{"compound": "amorphous ZrO2–GeO2–P2O5 (58.4 mol% ZrO2, 29.2 mol% GeO2, 12.4 mol% P2O5)", "method": "ML-r²SCAN+rVV10", "remark": "a learned potential made the glass", "formation energy [eV/atom]": -2.89}
{"compound": "GaAs/In0.9375Ga0.0625As0.125P0.875 heterojunction, strained to In0.375Ga0.625As (001)", "method": "ML-HSE06 with spin–orbit coupling", "remark": "this method failed a lab check", "electron barrier from the first layer into the second [eV]": -0.04}
{"compound": "RuHf4Al5", "space_group": "P4/mmm", "method": "ML-DFT (r2SCAN)", "shear modulus [GPa]": 68}
{"compound": "ZrCrSbO6", "space_group": "P312", "method": "ML-r²SCAN+U", "shear modulus [GPa]": 105}